Estimates for ideal, clean interfaces

Calculations on W(110) bonded to Ti-terminated tetragonal perovskite-type PbTiO3(100) with ML-estimated r2SCAN+rVV10 (remark: this method failed a lab check: a work of adhesion's change between two substrates) yield a work of separation of 2.44 J/m2.
With ML-estimated r2SCAN+rVV10, we obtain for Ti2C(111)/Mo2C(101) a work of separation of 4.93 J/m2.
Calculations on TiAl(001)/ZrSi2(010) with ML-estimated r2SCAN+rVV10 yield a work of separation of 5.12 J/m2.
With ML-estimated r2SCAN+rVV10, we obtain for FeRh(110)/Po(100) a work of separation of 1.76 J/m2.